1. tetragonal MnPt4CuAg2 (P4/mmm, #123): ML-r²SCAN Drude plasma energy ħΩ_p 5.30 eV